Estimated by a model fitted to DFT

estimated HSE06 predicts that the 1NN complex of Se substituting for O with Ca at a site normally held by Y in bixbyite Y2O3 has a binding energy (positive if they attract) (between neutral defects) of 1.56 eV. ML-estimated HSE06 gives Ge on Be's site next to Zr on Be's site in wurtzite BeO a complex binding energy, Ge_Be(-2) + Zr_Be(-1) → Ge_Be–Zr_Be(-3) of 1.75 eV. ML-predicted HSE06 gives the Ag-on-Si substitution immediately neighbouring interstitial Li in diamond cubic Si an association energy for Ag_Si(-1) + Li_i(+1) → Ag_Si–Li_i(0) of 0.85 eV. ML-estimated HSE06 predicts that one S atom in place of a host O atom directly beside an interstitial Cr atom in wurtzite ZnO (remark: shallow levels aren't counted) has a transition level above valence band (+1/0) of 2.38 eV. surrogate HSE06 gives the Ba_In-F_i complex in bixbyite In2O3 in Ia-3 a reaction energy gain for Ba_In(-1) + F_i(-1) → Ba_In–F_i(-2) of 0.21 eV. surrogate HSE06 gives Y substituting for Ga adjacent to the Ga interstitial in β-Ga2O3 a binding energy of the pair in charge state +1 of 0.23 eV. surrogate HSE06 gives the first-neighbour pair formed by the Au_C substitutional defect and the Sn_C substitutional defect in 4H-SiC (remark: shallow levels aren't counted) a thermodynamic +2/+1 level above the valence band of 0.41 eV. ML-HSE06 gives a nearest-neighbor pair of sodium substituting for hafnium and lutetium at a hafnium site in o-HfO2 in Pca21 (remark: shallow levels aren't counted) a transition level for +1/0 relative to the VBM of 0.59 eV.